Output of a DFT surrogate for real and hypothetical materials.

[ML-r2SCAN+rVV10] TiS3 monolayer/Ti3C2Cl2: unrelaxed separation energy per unit area = 0.28 J m⁻²
[ML-r2SCAN+rVV10] Au(111) on Mo-ended Mo3Si(001) (A15 structure) (remark: this method failed a lab check): ideal work of separation (W_sep) = 3.01 J m⁻²
[ML-HSE06 on a learned potential's paths] AlGaP2 in Pna21, Al_i migration, ion charge: 2, path: the easiest: E_mig = 1.09 eV
[ML-r2SCAN with HSE06 band edges] Si2GeW3O15 in R32, substitutional B impurity at the Si site (B_Si), at the chemical potential limit most favorable to the defect (remark: further charges may be stable): defect formation energy E^f for a mid-gap Fermi level = 1.17 eV
[ML-DFT (r2SCAN)] Cr5KS8 in C2/m: shear modulus of elasticity = 38.7 GPa
[ML-DD-RSH-CAM] RuPSe in P21/c, substitutional Cl impurity at the Se site (Cl_Se) (remark: further charges may be stable): charge-state transition level (0/−1) referenced to the VBM = 0.59 eV
[ML-DFT (r2SCAN)] Mo10C7 in C2/m: room-temperature resistivity = 119 μΩ·cm
[ML-DFT (r2SCAN)] Ag4ZrSc3 in P4/mmm: estimated energy band gap = 0.00 eV